Estimated by a model fitted to DFT

Formula & Space group & Case & Method & Result \\
\hline
zinc-blende ZnTe & - & H_int, q = -1 & ML-predicted HSE06 & migration barrier 0.87 eV \\
HfSiO4 & I41/amd & migration of interstitial Ge, zircon-type, charge +2 & surrogate HSE06 & kinetic barrier to long-range diffusion 0.8 eV \\
rock-salt TiN & - & Br on Ti moving with a neighbouring V_Ti & estimated r2SCAN & rate-limiting migration barrier 3.53 eV \\
La2O3 & - & Mg on interstitial sites with charge 0, hexagonal & estimated r2SCAN & activation energy for migration 0.97 eV \\
HfO2 & - & +1 state of mobile interstitial N, monoclinic & ML-HSE06 & migration barrier 2.47 eV \\
ZrO2 & - & C_O with a neighbouring V_O in the -2 charge state, tetragonal & ML-HSE06 & activation energy for migration 2.78 eV \\
InGaAs2 & - & interstitially diffusing Cr in charge state +2, ordered zinc-blende & estimated r2SCAN & migration barrier 0.61 eV \\
Al2O3 & - & -2 state of Ta(Al) diffusing via V(Al), corundum & ML-r2SCAN & diffusion barrier 2.64 eV \\
Si & - & Zn_Si bound to a nearest-neighbour Si vacancy in the -1 charge state, diamond-cubic & estimated HSE06 & hopping barrier for long-range diffusion 1.36 eV \\
Y2O3 & Ia-3 & interstitially diffusing Na in the +1 charge state, bixbyite & estimated r2SCAN & hopping barrier for long-range diffusion 1.41 eV \\
ZnO & P63mc & Pt interstitial carrying total charge +2, wurtzite & ML-r2SCAN & migration barrier 1.31 eV \\
wurtzite BeO & - & interstitial Pt atom [+2] & estimated HSE06 & long-range migration barrier 1.57 eV \\
Al & Fm-3m & B(Al) diffusing via V(Al), fcc & surrogate r2SCAN & migration energy 1.29 eV \\
AlAs & F-43m & -2 state of the O interstitial, zinc-blende & ML-estimated HSE06 & rate-limiting migration barrier 2.06 eV \\
Ge & Fd-3m & potassium migration by the interstitial mechanism, diamond-cubic, charge +1 & ML-HSE06 & kinetic barrier to long-range diffusion 1.38 eV \\
YF3 & - & mobile interstitial Br in the -1 charge state, orthorhombic & surrogate r2SCAN & long-range migration barrier 0.77 eV \\
GaAs & F-43m & migration of interstitial P, zinc-blende, charge 0 & estimated r2SCAN & activation energy for migration 0.72 eV \\
ZnSe & - & +2 state of mobile interstitial Ta, zinc-blende & ML-HSE06 & hopping barrier for long-range diffusion 1.46 eV \\
TiO2 & I41/amd & substitutional P on the O sublattice diffusing with a O vacancy [+1], anatase & estimated HSE06 & kinetic barrier to long-range diffusion 2.15 eV \\
MgO & Fm-3m & Cl on the O site paired with a O vacancy in charge state +3, rock-salt & surrogate HSE06 & activation energy for migration 2.18 eV \\
SiC & F-43m & interstitial Ru diffusion, 3C, charge 0 & ML-predicted r2SCAN & energy barrier for diffusion (excluding formation) 2.66 eV \\
WS2 & - & Si interstitial in the +2 charge state, bulk 2H & surrogate r2SCAN & migration barrier 1.27 eV \\
rutile GeO2 & - & Be in interstitial configuration with charge +2 & estimated r2SCAN & migration enthalpy 0.73 eV \\